Provenance: each value below was estimated by a machine-learned model emulating the named method, and none was calculated or measured. Some random noise has been added.

For Sn on Ge's site next to interstitial vanadium in zinc-blende SiGe (F-43m, an ordered alloy), the binding energy Eb for neutral defects (positive = bound) at the estimated DFT-HSE06 level of theory is 0.5 eV.
As for interstitial Na next to interstitial vanadium in alpha-quartz GeO2 (P3121), the binding energy for neutral defects (energy released on pairing) with estimated DFT-HSE06 comes out at 0.63 eV.
In the estimated DFT-HSE06 description of B on Sr's site next to interstitial B in tetragonal SrTiO3 (I4/mcm), the association energy for neutral pair from neutral constituents (> 0 is attractive) is about 1.1 eV.
Q: What is the estimated DFT-r2SCAN segregation energy (minimum dopant energy over interface sites minus its energy within the semiconductor) for an interstitial tungsten atom at the buried interface of MoAl<sub>5</sub>-covered Si (111) (remark: an idealized interface)? A: about -2.4 eV.
In this work, the binding energy E_b (neutral pair from neutral constituents, isolated defects minus complex) for Pt on Si's site next to interstitial F in HfSiO4 (I41/amd) at the estimated DFT-HSE06 level is about 2.5 eV.
Estimated DFT-r2SCAN predicts the bulk-to-interface transfer energy (dopant energy at the best interface site minus that in the semiconductor) for the S_i defect at the interface of SiGe (001) with an overlayer of a-Ca<sub>0.8</sub>Ge<sub>0.2</sub>O<sub>1.2</sub> (remark: an idealized interface; a learned potential made the glass) to be -2.15 eV.
With estimated DFT-HSE06, the pairing energy (positive = bound) for neutral defects for Mo on Zr's site next to Nb on Zr's site in monoclinic ZrO2 (P21/c) is 3.5 eV.
[estimated r²SCAN+rVV10] The film-substrate work of separation (including relaxation, with the impurity remaining on the surface where it is more stable) for an interface holding 10.6 atoms of boron per square nanometre between Ni (111) and Y<sub>2</sub>SiO<sub>5</sub> (-111) (remark: this method failed a lab check: a work of adhesion's change between two substrates) is 1.34 J/m^2.
Turning to a N vacancy adjacent to a vanadium interstitial defect in wurtzite gallium nitride (P6_3mc, No. 186), the estimated DFT-HSE06 E_bind (isolated defects minus complex) for neutral pair from neutral constituents amounts to 2.87 eV.
If estimated DFT-HSE06 is used for an extra chromium atom between lattice sites trapped by the S2V complex in diamond-cubic Ge (Fd-3m) (remark: all defects neutral), the resulting incremental interstitial binding energy is 2.4 eV.
Result for an interstitial hafnium atom added to the Sn3V complex in germanium, estimated DFT-HSE06 level, trapping energy (energy released when the neutral cluster binds one more neutral interstitial): 2.2 eV.
Estimated DFT-r2SCAN interfacial segregation energy for the Ta<sub>2</sub>B (relaxed from COD 1511330)/Si (001) heterointerface hosting substitutional arsenic (remark: an idealized interface): -0.5 eV.
With estimated DFT-r2SCAN, the interfacial work of separation for RuO<sub>2</sub> (101) covered first with chlorine at a dose of 8.2e14 cm^-2 and then with Ag (111) (remark: not checked against measurements) is 0.4 J/m^2.
For a system consisting of the Li (110)/N-terminated Ta<sub>2</sub>N (-12-11) interface after the addition of fluorine at a dose of 3.9e14 cm^-2 (remark: this method has passed no lab check, and failed one on pairs that react), the estimated r²SCAN+rVV10 work of separation after relaxation is 2.16 J/m^2.
Checked the estimated DFT-r2SCAN segregation energy (energy change on moving the dopant from inside the semiconductor to its most stable interface site) for the a-Y<sub>0.6</sub>B<sub>0.4</sub>O<sub>1.5</sub>/Si (001) interface with antimony on the Si sublattice (remark: an idealized interface; a learned potential made the glass) and got -0.4 eV.
For a system consisting of a single nickel interstitial in the interfacial region of HfIr<sub>3</sub>/Si (111) (remark: an idealized interface), the estimated DFT-r2SCAN interfacial segregation energy (energy at the preferred interface site, taking the semiconductor interior as zero) is -1.4 eV.
For nitrogen substituting for Si in the interfacial region of LaH<sub>2</sub>/Si (111) (remark: an idealized interface), we find the estimated DFT-r2SCAN minimum segregation energy (interface minus semiconductor interior, at the most favourable site) to be -0.8 eV.
